Estimates for ideal, clean interfaces

Crystal	Theory	Remark	Work of separation [J/m²]
cubic RbBr (110)/cubic CsF (110) junction	ML-r²SCAN+rVV10	-	0.3
hexagonal Ru (0001)/hexagonal Ta4AlC3 (0001) junction	ML-r²SCAN+rVV10	-	5.8
Pm-3m VRh3(110) on P63/mcm Ti5Si3(10-10)	ML-r²SCAN+rVV10	-	5.64
I4/mcm Ir3Si(001) on I-4 Cu2ZnSnS4(100)	ML-r²SCAN+rVV10	this method failed a lab check: work of separation	2.73
hexagonal RhTe (10-10)/tetragonal NbTe4 (100) junction	ML-r²SCAN+rVV10	-	0.37
hexagonal Cr2AlC (10-10)/cubic CsF (100) junction	ML-r²SCAN+rVV10	this method failed a lab check: work of separation	0.51
rhombohedral Ag3AsSe3 (11-20)/cubic BN (110) junction	ML-r²SCAN+rVV10	-	0.41
cubic ScNiBi (100)/tetragonal Cu2ZnGeTe4 (001) junction	ML-r²SCAN+rVV10	-	1.95
hexagonal WC (10-10)/cubic ZnSe2 (100) junction	ML-r²SCAN+rVV10	this method failed a lab check: work of separation	1.17
hexagonal SrAg5 (10-10)/cubic PbTe (100) junction	ML-r²SCAN+rVV10	this method failed a lab check: work of separation	1.08
SrMoO3 (110)–TiN (001) interface	ML-r²SCAN+rVV10	this method has passed no lab check, and failed one on pairs that react	1.3
R-3m As(0001) on Cmcm BaPdS2(010)	ML-r²SCAN+rVV10	this method failed a lab check: work of separation	0.41
cubic Ca (111)/cubic TiRu (111) junction	ML-r²SCAN+rVV10	-	2.72
rhombohedral Y2C (10-14)/orthorhombic Ca3VN3 (010) junction	ML-r²SCAN+rVV10	this method failed a lab check: work of separation	1.06
I4/mcm Nb5Si3(100) on R-3m NaInS2(10-11)	ML-r²SCAN+rVV10	this method failed a lab check: work of separation	2.03
P-1 Te3SeO8(001) on P21/c Sr2B2O5(001)	ML-r²SCAN+rVV10	-	0.4
hexagonal NiAs (10-10)/orthorhombic FeAs2 (001) junction	ML-r²SCAN+rVV10	this method failed a lab check: work of separation	1.67
cubic NbIr3 (110)/orthorhombic ZrGe (001) junction	ML-r²SCAN+rVV10	-	4.12
cubic NdCd (100)/hexagonal Zr5Ge3 (10-10) junction	ML-r²SCAN+rVV10	-	2.79
SrMoO4 (112)–La (001) interface	ML-r²SCAN+rVV10	this method failed a lab check: a work of adhesion's change between two substrates	1.34
tetragonal LaOF (101)/cubic CdS (111)A junction	ML-r²SCAN+rVV10	-	0.94
tetragonal Ba2Nb5O9 (001)/tetragonal TaMoN (001) junction	ML-r²SCAN+rVV10	-	2.69
NbC (110)–CuZn (110) interface	ML-r²SCAN+rVV10	this method has passed no lab check, and failed one on pairs that react	3.02
cubic Pd (110)/orthorhombic CaTiO3 (001) junction	ML-r²SCAN+rVV10	this method failed a lab check: work of separation	1.39